Within ML-r2SCAN+rVV10, tetragonal LaOF(001) grown on tetragonal Zr₂Si(211) (remark: this method failed a lab check) is found to have an interface separation energy of 1.6 J/m2.